Output of a DFT surrogate for known or invented materials (not first-principles results)

formula	space group	method	static permittivity
La3BS6	No. 36	ML-HSEsol	12.9